- In0.125Al0.875As0.3125P0.6875/AlP on GaAs(001): ML-HSE06 + spin-orbit coupling (remark: this method failed a lab check) VBM of In₀.₁₂₅Al₀.₈₇₅As₀.₃₁₂₅P₀.₆₈₇₅ relative to AlP 0.2 eV
- In0.625Al0.375As/In0.25Ga0.75As0.4375P0.5625 on AlAs0.375Sb0.625(001): ML-HSE06 + spin-orbit coupling (remark: this method failed a lab check) VBM of In₀.₆₂₅Al₀.₃₇₅As relative to In₀.₂₅Ga₀.₇₅As₀.₄₃₇₅P₀.₅₆₂₅ -0.2 eV
- In₀.₅Al₀.₅As₀.₅Sb₀.₅/SiGe (28.125% Ge) heterojunction, pseudomorphic on Ge(001): ML-HSE06 + spin-orbit coupling (remark: this method failed a lab check) VBM of In₀.₅Al₀.₅As₀.₅Sb₀.₅ relative to Si₀.₇₁₈₇₅Ge₀.₂₈₁₂₅ 0.4 eV
- In0.8125Ga0.1875As0.0625P0.9375/In0.25Al0.75As0.1875Sb0.8125 on InAs0.6875P0.3125(001): ML-HSE06 + spin-orbit coupling (remark: this method failed a lab check) VBM of In₀.₈₁₂₅Ga₀.₁₈₇₅As₀.₀₆₂₅P₀.₉₃₇₅ relative to In₀.₂₅Al₀.₇₅As₀.₁₈₇₅Sb₀.₈₁₂₅ -0.6 eV
- Hg0.375Zn0.3125Mg0.3125S0.4375Se0.3125Te0.25/GaAs0.5625Sb0.4375 on In0.75Al0.25As(001): ML-HSE06 + spin-orbit coupling (remark: this method failed a lab check) VBM of Hg₀.₃₇₅Zn₀.₃₁₂₅Mg₀.₃₁₂₅S₀.₄₃₇₅Se₀.₃₁₂₅Te₀.₂₅ relative to GaAs₀.₅₆₂₅Sb₀.₄₃₇₅ -1.0 eV
- Al₀.₇₅Ga₀.₂₅As₀.₃₇₅P₀.₄₃₇₅Sb₀.₁₈₇₅/Hg₀.₅Zn₀.₄₃₇₅Cd₀.₀₆₂₅S heterojunction, pseudomorphic on GaAs(001): ML-HSE06 + spin-orbit coupling (remark: this method failed a lab check) VBM of Al₀.₇₅Ga₀.₂₅As₀.₃₇₅P₀.₄₃₇₅Sb₀.₁₈₇₅ relative to Hg₀.₅Zn₀.₄₃₇₅Cd₀.₀₆₂₅S 0.8 eV
- Si0.78125Ge0.125Sn0.09375/In0.375Al0.25Ga0.375P on GaP0.6875Sb0.3125(110): ML-HSE06 + spin-orbit coupling (remark: this method failed a lab check) VBM of Si₀.₇₈₁₂₅Ge₀.₁₂₅Sn₀.₀₉₃₇₅ relative to In₀.₃₇₅Al₀.₂₅Ga₀.₃₇₅P 0.7 eV
- GaAsP (31.25% P)/In₀.₂₅Ga₀.₇₅As₀.₅₆₂₅P₀.₄₃₇₅ heterojunction, pseudomorphic on AlAs(001): ML-HSE06 + spin-orbit coupling (remark: this method failed a lab check) VBM of GaAs₀.₆₈₇₅P₀.₃₁₂₅ relative to In₀.₂₅Ga₀.₇₅As₀.₅₆₂₅P₀.₄₃₇₅ 0.1 eV
- InGaAs (87.5% In)/In₀.₁₂₅Ga₀.₈₇₅As₀.₄₃₇₅Sb₀.₅₆₂₅ heterojunction, pseudomorphic on InP(001): ML-HSE06 + spin-orbit coupling (remark: this method failed a lab check) VBM of In₀.₈₇₅Ga₀.₁₂₅As relative to In₀.₁₂₅Ga₀.₈₇₅As₀.₄₃₇₅Sb₀.₅₆₂₅ -0.4 eV
- InAs/Zn₀.₂₅Cd₀.₃₁₂₅Mg₀.₄₃₇₅S₀.₅Se₀.₅ heterojunction, pseudomorphic on InP(001): ML-HSE06 + spin-orbit coupling (remark: this method failed a lab check) VBM of InAs relative to Zn₀.₂₅Cd₀.₃₁₂₅Mg₀.₄₃₇₅S₀.₅Se₀.₅ 1.5 eV
- Ge/Zn₀.₈₁₂₅Cd₀.₁₈₇₅S₀.₅₆₂₅Se₀.₄₃₇₅ heterojunction, pseudomorphic on Ge(110): ML-HSE06 + spin-orbit coupling (remark: this method failed a lab check) VBM of Ge relative to Zn₀.₈₁₂₅Cd₀.₁₈₇₅S₀.₅₆₂₅Se₀.₄₃₇₅ 1.8 eV
- AlAsSb (18.75% Sb)/SiGe (25% Ge) heterojunction, pseudomorphic on InP(110): ML-HSE06 + spin-orbit coupling (remark: this method failed a lab check) VBM of AlAs₀.₈₁₂₅Sb₀.₁₈₇₅ relative to Si₀.₇₅Ge₀.₂₅ -0.4 eV
- ZnSeTe (31.25% Te)/InGaP (50% In) heterojunction, pseudomorphic on Ge(110): ML-HSE06 + spin-orbit coupling (remark: this method failed a lab check) VBM of ZnSe₀.₆₈₇₅Te₀.₃₁₂₅ relative to In₀.₅Ga₀.₅P 0.1 eV
- AlGaAs (12.5% Al)/InAlP (18.75% In) heterojunction, pseudomorphic on GaAs(110): ML-HSE06 + spin-orbit coupling (remark: this method failed a lab check) VBM of Al₀.₁₂₅Ga₀.₈₇₅As relative to In₀.₁₈₇₅Al₀.₈₁₂₅P 0.8 eV
- GaAsP (50% P)/SiGe (96.875% Ge) heterojunction, pseudomorphic on In₀.₈₇₅Al₀.₁₂₅P(001): ML-HSE06 + spin-orbit coupling (remark: this method failed a lab check) VBM of GaAs₀.₅P₀.₅ relative to Si₀.₀₃₁₂₅Ge₀.₉₆₈₇₅ -0.6 eV
- Zn0.25Cd0.75Se/In0.5Ga0.5As on InP(001): ML-HSE06 + spin-orbit coupling (remark: this method failed a lab check) VBM of Zn₀.₂₅Cd₀.₇₅Se relative to In₀.₅Ga₀.₅As -0.8 eV